Predictions of a model fitted to DFT for known or invented materials (not simulated directly)

V6Mn19Sc5 (P6/mmm)
functional: ML-r2SCAN
interband ε2 (3 eV): 16.9

GaHf2N (P6_3/mmc)
functional: ML-r2SCAN
interband ε2 (3 eV): 15.1

V2Sc3Ir (P2/m)
functional: ML-r2SCAN
interband ε2 (3 eV): 14.8

Y3Mg3CaPt2 (P-62m)
functional: ML-r2SCAN
interband ε2 (3 eV): 7.09